README: all listed values are machine-learned estimates of what the stated method would give and should not be cited as calculations or measurements. Some random noise has been added.

Using estimated r2SCAN, we find that the solute segregation energy (energy with the dopant at its preferred interface site less that with it in the semiconductor) for the Re/Ge(001) interface with substitutional Zn on the Ge site (remark: an idealized interface) is about -0.65 eV.
The binding energy (separated minus paired, all defects neutral) for an empty O lattice site with Zr on the La sublattice as its nearest neighbour in rhombohedral LaAlO3, according to estimated HSE06, is -0.3 eV.
Estimated HSE06 puts the neutral binding energy (referenced to the two isolated neutral defects, positive if pairing is favoured) for bulk hexagonal BN containing the Ag interstitial and Y at a site normally held by B as nearest neighbours at about 1.85 eV.
We consider the P_Si substitutional defect at the interface between YZn (relaxed from COD 1541248) and Si(001) (remark: an idealized interface), for which the estimated r2SCAN best-site segregation energy (interface minus semiconductor interior) is -0.94 eV.
The defect-pair binding energy that estimated HSE06 assigns to the V_W defect directly beside the Al adatom in monolayer WSe2 (remark: all defects neutral) is 4.3 eV.
For the Ta2C/Si(001) interface with S occupying one Si site (remark: an idealized interface), the minimum segregation energy (interface minus semiconductor interior, at the most favourable site) at the estimated r2SCAN level of theory is -3.00 eV.
Estimated HSE06 predicts the neutral-interstitial binding energy for the Mg4V cluster in Si (Fd-3m) with the Fe interstitial attached to be about 2.53 eV.
With estimated r2SCAN, the segregation energy (final minus initial energy as the dopant leaves the semiconductor interior for the best interface site) for interstitial Al at the interface of Ge(001) with an overlayer of La3Sn7 (relaxed from COD 1563210) (remark: an idealized interface) is about -2.05 eV.
We consider a layer of Al(001) on a substrate of rock salt-type HfC(110) with Cl at 9.9 atoms per nm² sandwiched between them (remark: this method has passed no lab check, and failed one on pairs that react), for which the estimated r2SCAN+rVV10 interfacial work of separation (both surfaces relaxed, impurity retained by the one that binds it more strongly) is 1.25 J/m2.
The estimated HSE06 prediction for the pair stabilization energy (energy saved by combining two neutral defects into a neutral complex) of ZrO2 with one S atom in place of a host O atom sitting right next to the P_Zr substitutional defect is 0.8 eV.
